compound & theory & remark & conduction-band edge of the second layer above that of the first layer [eV] \\
\hline
InAsSb (Sb fraction 0.0625)/GaAs grown on GaSb(001) & ML-HSE06+SOC & this method failed a lab check & 0.19 \\